# ML estimates for known or invented materials

La2Sn5/3C-SiC (110) stack
functional: ML-r2SCAN with HSE06 band edges
remark: this method failed a lab check
electron injection barrier: 0.66 eV

GaAs/InGaP (In fraction 0.875) interface grown on GaAs0.375Sb0.625(001)
functional: ML-HSE06 + spin-orbit coupling
remark: this method failed a lab check
valence band offset Ev(GaAs) − Ev(In0.875Ga0.125P): 0.54 eV

Sn3O2Se (space group Cmcm, no. 63), (100) face
functional: ML-r2SCAN meta-GGA
surface energy σ: 0.10 J m-2

Th2Hf4Te2P6S (space group Pnma, no. 62)
functional: ML-r2SCAN+rVV10
B0: 95 GPa

Sr3Y2Cu2PtO10 (space group C2/m), neutral Sr vacancy, Sr-rich
functional: ML-r2SCAN meta-GGA
defect formation enthalpy ΔHf: 7.33 eV

Hf8Cu4Y (space group I4/mmm, no. 139), hafnium–copper anti-site defect pair, charge: 0
functional: ML-r2SCAN meta-GGA
formation energy of a close antisite pair: 1.46 eV

melt-quenched amorphous Zr0.47Y0.28Mg0.16Nb0.09O1.75
functional: ML-r2SCAN+rVV10
remark: a learned potential made the glass
ΔE_form: -3.56 eV per atom

melt-quenched amorphous germanium magnesium oxynitride (Mg/(Ge+Mg) = 0.25, N/(N+O) = 0.33)
functional: ML-HSE06 hybrid DFT
remark: a learned potential made the glass
predicted band gap including tail states: 3.53 eV